{"formula": "magnesium sulphide", "sg": "#131", "case": "V_Mg⁰, Mg-rich", "xc": "ML-DFT (r2SCAN)", "ΔE_f [eV]": 5.23}
{"formula": "Sn5Fe3", "sg": "P63/mcm", "case": "neutral Sn vacancy, Sn-rich", "xc": "ML-DFT (r2SCAN)", "ΔE_f [eV]": 0.50}
{"formula": "O4 S1 Zn5", "sg": "#160", "case": "V_O⁰, O-rich", "xc": "ML-DFT (r2SCAN)", "ΔE_f [eV]": 3.94}
{"formula": "Al3 Cr1 Fe6 O14", "sg": "#162", "case": "V_Al⁰, Al-rich", "xc": "ML-r2SCAN+U", "ΔE_f [eV]": 6.71}
{"formula": "Cu1 In2 Se4 V1", "sg": "#70", "case": "Vac_Cu⁰, Cu-rich", "xc": "ML-r2SCAN+rVV10", "ΔE_f [eV]": 0.63}
{"formula": "Al2 C1 Pr1 Re2", "sg": "#225", "case": "V_Al⁰, Al-rich", "xc": "ML-DFT (r2SCAN)", "ΔE_f [eV]": 2.12}
{"formula": "Hf2 Ho2 O7", "sg": "#227", "case": "V_O⁰, O-rich", "xc": "ML-DFT (r2SCAN)", "ΔE_f [eV]": 5.99}
{"formula": "Ta2InGa4Co4N11", "sg": "P21", "case": "neutral N vacancy, N-rich", "xc": "ML-DFT (r2SCAN)", "ΔE_f [eV]": 1.80}
{"formula": "B6 Co12 Pr1", "sg": "#166", "case": "V_Pr⁰, Pr-rich", "xc": "ML-DFT (r2SCAN)", "ΔE_f [eV]": 4.66}
{"formula": "molybdenum(VI) oxide", "sg": "#60", "case": "V_Mo⁰, Mo-rich", "xc": "ML-DFT (r2SCAN)", "ΔE_f [eV]": 12.14}
{"formula": "LaBO3", "sg": "Pnma", "case": "neutral O vacancy, O-rich", "xc": "ML-DFT (r2SCAN)", "ΔE_f [eV]": 6.34}
{"formula": "Al1 Bi1 O5 Si1", "sg": "#14", "case": "V_O⁰, O-rich", "xc": "ML-DFT (r2SCAN)", "ΔE_f [eV]": 5.11}
{"formula": "Ge8Te7Se", "sg": "R3m", "case": "neutral Ge vacancy, Ge-rich", "xc": "ML-r2SCAN+rVV10", "ΔE_f [eV]": -0.07}
{"formula": "B2 Ga1", "sg": "#194", "case": "V_B⁰, B-rich", "xc": "ML-DFT (r2SCAN)", "ΔE_f [eV]": 0.92}
{"formula": "O5 Pb2 Sc2", "sg": "#1", "case": "V_O⁰, O-rich", "xc": "ML-DFT (r2SCAN)", "ΔE_f [eV]": 4.56}
{"formula": "dibismuth trimolybdenum dodecaoxide", "sg": "#60", "case": "V_O⁰, O-rich", "xc": "ML-DFT (r2SCAN)", "ΔE_f [eV]": 4.06}
{"formula": "Hf2V3GeO9", "sg": "P3m1", "case": "neutral V vacancy, V-rich", "xc": "ML-r2SCAN+U", "ΔE_f [eV]": 1.20}
{"formula": "As3 Bi5 In5 P3 S6", "sg": "#1", "case": "V_In⁰, In-rich", "xc": "ML-r2SCAN+rVV10", "ΔE_f [eV]": 2.57}
{"formula": "Ba3 O9 Sr1 Te2", "sg": "#164", "case": "V_O⁰, O-rich", "xc": "ML-DFT (r2SCAN)", "ΔE_f [eV]": 2.25}
{"formula": "Ge1 Ir1 O3", "sg": "#31", "case": "V_O⁰, O-rich", "xc": "ML-DFT (r2SCAN)", "ΔE_f [eV]": 3.17}
{"formula": "SrW2", "sg": "Fd-3m", "case": "neutral W vacancy, W-rich", "xc": "ML-DFT (r2SCAN)", "ΔE_f [eV]": 1.54}
{"formula": "Ba5Ga2Bi5", "sg": "C2/m", "case": "neutral Bi vacancy, Bi-rich", "xc": "ML-r2SCAN+rVV10", "ΔE_f [eV]": 0.94}
{"formula": "Ag2 Cr1 Ga1 O4", "sg": "#164", "case": "V_O⁰, O-rich", "xc": "ML-hybrid DFT (HSE06)", "ΔE_f [eV]": 4.03}
{"formula": "Ba3 Sr2", "sg": "#11", "case": "V_Ba⁰, Ba-rich", "xc": "ML-DFT (r2SCAN)", "ΔE_f [eV]": 0.85}